Estimates, from a fitted model

# ML-estimated band gap [eV]; ML-estimated Young modulus [GPa]; ML-estimated volume per atom V₀ [Å³]; ML-estimated Debye temperature θ_D [K]; ML-estimated shear modulus [GPa]
BiI0.52F0.48 0.45, 28.8, 29.5, 118, 11
CuSbPbS1.3Se1.7 1.01, 44.3, 24.3, 189, 18
Sn0.2Al5.8C3S2IN3 2.61, 106, 15.63, 419, 43
Na3ZrS4 2.96, 48.5, 21.8, 307, 20
ZrS1.88Se0.12 1.66, 63, 22.8, 274, 26
GaAs0.89Bi0.11 0.76, 101, 23.4, 308, 42
LiVCu0.98Zn0.02O4 2.19, 123, 10.29, 502, 48
CsBa2(PO3)5 7.57, 53, 15.53, 317, 22
Ni(BiSe2)2 0.21, 49.2, 24.4, 174, 19
NaYTe2 2.29, 47.9, 31.4, 206, 19
Lu3Bi3Fe6OsO20 1.54, 160, 11.83, 368, 61
SnSe0.99O0.01 0.87, 46.1, 26.7, 188, 19
InIrAsO6 1.45, 188, 11.14, 427, 69
Sr2V4(IrO6)3 1.00, 95, 13.50, 337, 36
NdZn3As3 0.35, 94, 21.4, 290, 38
Rb2S2Se2O11 4.47, 29.6, 15.78, 234, 12